Learned estimates of DFT results for known or invented materials (not calculations)

1. BaZrSi2O7 (C2): ML-r2SCAN meta-GGA maximum d$_{33}$ over all directions 4 pC/N
2. Th3TiSn2Rh2 (R3): ML-r2SCAN meta-GGA lowest plasma frequency ω$_p$ 1.7 eV